Estimated by a model fitted to DFT

CuZn(110) on BeO(11−20) (wurtzite structure) by ML-estimated r²SCAN+rVV10 (remark: this method failed a lab check: a work of adhesion's change between two substrates) => separation work 0.5 J/m^2
Pm-3m ThTe(110) on P4/mmm CuAu(110) by ML-estimated r²SCAN+rVV10 => ideal work of separation (W_sep) 2.2 J/m^2